Surrogate-model predictions

| Formula | Space group | Case | Theory | Result |
|---|---|---|---|---|
| Si2N2O | Cmc21 | mobile interstitial Ta in the 0 charge state, orthorhombic | ML-predicted r2SCAN | migration barrier 0.94 eV |
| LaAlO3 | R-3c | N migration by the interstitial mechanism, rhombohedral, charge +5 | ML-predicted HSE06 | diffusion barrier 2.26 eV |
| wurtzite AlN | - | Ar atom at an interstitial site, q = 0 | surrogate HSE06 | activation energy for migration 0.89 eV |
| GaP | F-43m | 0 state of the interstitial As atom, zinc-blende | ML-estimated r2SCAN | migration barrier 0.57 eV |